# ML estimates for known or invented materials (not simulated directly)

When a (0001) slab of ScLiS2 (R-3m, no. 166) is calculated with ML-r2SCAN+rVV10, the E_vac − E_VBM is 4.47 eV. When the orthorhombic LiC(011)/cubic Mg2Sn(110) heterojunction is calculated with ML-r2SCAN+rVV10 with HSE06 band edges, the valence band offset (LiC relative to Mg2Sn) is -4.04 eV. We ran ML-DFT-r2SCAN on Nb4Ta5Ti (P4/mmm, no. 123) and found that its plasma energy ħω_p is 6.22 eV. When CePbLi2Br8 (P1, no. 1) is calculated with ML-DFT-HSE06, the predicted energy band gap is 1.75 eV. We ran ML-DFT-r2SCAN on a Mo3Ta/HfO2 gate stack (remark: a learned potential made the glass; this method failed a lab check) and found that its EWF is 3.82 eV. When CuBaLi3N2 (I41md, no. 109) is calculated with ML-DFT-r2SCAN, the incompressibility is 59 GPa. When Cs2UCl6 (cesium hexachlorouranate(IV)) (P-3m1, no. 164) is calculated with ML-r2SCAN+U+rVV10, the predicted energy band gap is 1.82 eV. When the rock-salt MgO(100)/hexagonal ZnO(10-10) heterojunction is calculated with ML-r2SCAN+rVV10 with HSE06 band edges, the valence band offset (MgO relative to ZnO) is -0.38 eV. We ran ML-DFT-r2SCAN on Bi6Hg3In2Ca6Se21 (P4/n, no. 85) and found that its average electron effective mass is 0.30 m0. We ran ML-DFT-r2SCAN on the (001) surface of CaYb7Tl12Zn8 (I-4m2) and found that its specific surface energy is 0.75 J m-2. We ran ML-r2SCAN+rVV10 on Cu(111) on a NbC(001) substrate (remark: this method failed a lab check) and found that its ideal work of separation is 2.38 J m-2. We ran ML-r2SCAN+U on Cu3Co6Ti4Na5K3O24 (C2/m, no. 12) and found that its static dielectric constant ε0 is 15.2. We ran ML-DFT-r2SCAN on Zr3Ba8As4O24 (I4/mmm, no. 139) (absolute temperature 300 K) and found that its phonon thermal conductivity of the isotopically pure crystal is 4.4 W/(m K). We ran ML-DFT-r2SCAN on amorphous H92Al8 oxynitride with 18% N (remark: a learned potential made the glass) and found that its energy of formation is -2.32 eV atom⁻¹. When B and Hf on each other's sites in Hf2NbRu5B2 (P4/mbm) (charge: 0) is calculated with ML-DFT-r2SCAN, the site-exchange energy for two neighboring atoms is 4.99 eV. When CuZn(110) on WSi2(001) (molybdenum disilicide structure) is calculated with ML-r2SCAN+rVV10 (remark: this method failed a lab check), the ideal work of separation is 2.85 J m-2.